In place of calculations or measurements, all entries below give a machine-learned model's estimate of what the named method would yield. Some random noise has been added.

The ML-predicted hybrid DFT (HSE06) functional places the interstitial-to-cluster binding energy for an interstitial lithium atom attached to a vacancy decorated with three Ga on adjacent substitutional sites in germanium (remark: all defects neutral) at 1.4 eV.
The work of separation after relaxation that ML-predicted DFT (r2SCAN) assigns to the Cu(111)/aluminium diboride-structured MgB2(10-11) interface with 8.9e14 manganese atoms per square centimetre (remark: not checked against measurements) is about 2.83 J/m².
With the ML-predicted hybrid DFT (HSE06) functional, the E_bind for neutral pair from neutral constituents (isolated defects minus complex) for a V_C-Li_Si pair in zinc-blende CSi works out to 4.5 eV.
Entry for an overlayer of In(101) on rock salt-structured HfN(001) with 6.2 chlorine atoms per square nanometre at the buried interface (remark: this method has passed no lab check, and failed one on pairs that react): ML-predicted r2SCAN+rVV10 relaxed work of separation (impurity left on the energetically preferred surface) = 0.61 J/m².
For Pt(001) on rock salt-structured KCl(110) with carbon impurities at 4.4e14 cm⁻² where the two meet (remark: this method failed a lab check: a work of adhesion's change between two substrates), the film-substrate work of separation (including relaxation, with the impurity remaining on the surface where it is more stable) expected from ML-predicted r2SCAN+rVV10 is 0.60 J/m².
The value we adopt for the ML-predicted hybrid DFT (HSE06) binding energy of the complex (positive if bound) for neutral defects of Bi on Si's site next to interstitial Nb in diamond cubic Si (Fd-3m) is about 0.43 eV.
The ML-predicted hybrid DFT (HSE06) value of the binding energy (positive if they attract) (between neutral defects) for B on Sn's site next to interstitial Co in rutile SnO2 (P42/mnm) is 4.7 eV.
Our ML-predicted DFT (r2SCAN) estimate of the best-site segregation energy (interface minus semiconductor interior) for an extra manganese atom between lattice sites placed at the Mg (hcp)-on-SiGe(110) interface (remark: an idealized interface) is -1.5 eV.
